ML-r2SCAN+rVV10 predicts that melt-quenched amorphous Ti14.3Hf14.3Zr4.7O66.7 (remark: a learned potential made the glass) has an elastic modulus of 137 GPa.
ML-r2SCAN+rVV10 predicts that melt-quenched amorphous Al19.7La11.6Ti7.3O61.5 (remark: a learned potential made the glass) has an elastic modulus of 105 GPa.